ML-PBEsol+U gives Fe3WO5 [P2/c] (remark: without LO-TO splitting) a highest-frequency Γ mode without LO–TO splitting of 697 1/cm.
an ML model of a learned potential predicts that amorphous Sb30As15S55 has a mass density ρ_m of 3.86 g/cm^3.
ML-r²SCAN+rVV10 with HSE06 band edges predicts that a film of B1 LaBi(100) on tetragonal MgF2(100) (remark: this method failed a lab check) has a barrier height Φ_Bn of 2.16 eV.
ML-r2SCAN gives MnV3Ni16Ru4 [P2/c] a ΔH_f of -0.10 eV/atom.
ML-r2SCAN predicts that the YBi3 (103) surface [I4/mmm] has a γ_surf of 0.39 J/m2.
ML-r²SCAN+rVV10 with HSE06 band edges predicts that a RuAl(110) contact to Sb2Te3 monolayer (remark: this method failed a lab check) has a barrier height Φ_Bn of -0.14 eV.
ML-r2SCAN predicts that the Mn3TaN4 (110) surface [Pmn2_1] has a workfunction of 3.89 eV.
ML-r²SCAN+rVV10 with HSE06 band edges gives a NbC(100) contact to MoSi2N4 monolayer (remark: this method failed a lab check) a barrier height Φ_Bn of 0.05 eV.
ML-r2SCAN gives SrB2C2 [I4/mcm] an effective mass of holes of 0.59 m0.
ML-r²SCAN+rVV10 on a learned potential's paths gives Cs interstitial migration in CsTmS2 [P6_3/mmc] (ion charge: 1, path: the easiest) a migration barrier E_m of 0.16 eV.
ML-HSE06 gives amorphous Si80Al20 oxide (remark: a learned potential made the glass) a predicted E_gap (incl. tail states) of 6.10 eV.
ML-r2SCAN predicts that a-Al2O3 with a crystalline Ti3TaN4 metal gate (remark: a learned potential made the glass) has an unrelaxed interfacial separation energy per unit area of 1.29 J/m2.